Surrogate-model predictions

## HfO2 (Pca21), F on O's site next to interstitial Fe
ML-predicted hybrid DFT (HSE06) results
remark: shallow levels aren't counted
transition level ε(+4/+3) measured from the VBM: 1.65 eV